Machine-learning estimates, not calculations

The nearest-neighbour configuration of P substituting for C and a vacancy left by a missing Si atom in 4H-SiC was studied in estimated HSE06 (remark: shallow levels aren't counted), where its -1/-2 thermodynamic level (from VBM) equals 2.39 eV.
Within ML-estimated HSE06, a nearest-neighbor pair of sulfur on the oxygen site and aluminum at a hafnium site in zircon-type HfSiO4 (remark: shallow levels aren't counted) is found to have a transition level above valence band (+3/+1) of 1.48 eV.
B on In's site next to W on In's site in zinc-blende InP was studied in estimated HSE06 (remark: shallow levels aren't counted), where its transition level above valence band (+3/+2) equals 0.39 eV.
Within ML-estimated HSE06, interstitial Cu next to interstitial Na in alpha-quartz SiO2 (P3221) is found to have a reaction energy gain for Cu_i(+1) + Na_i(+1) → Cu_i–Na_i(+2) of -0.97 eV.
Lu at a site normally held by Al next to the N_i defect in wurtzite AlN was studied in ML-estimated HSE06, where its association energy for Lu_Al(0) + N_i(+3) → Lu_Al–N_i(+3) equals 0.17 eV.
Within ML-estimated HSE06, a lithium interstitial defect paired with a vanadium interstitial defect in wurtzite GaN (P63mc) (remark: shallow levels aren't counted) is found to have a (2+/1+) level's depth below the conduction band minimum of 0.79 eV.
Mg replacing a Si atom next to substitutional Y on the Si sublattice in β-Si3N4 was studied in ML-HSE06, where its complex binding energy for total charge 0 equals 1.19 eV.
Within ML-predicted HSE06, a Mg_W substitution next to Mg on the W site in 2H-WS2 is found to have a neutral-state association energy of 1.59 eV.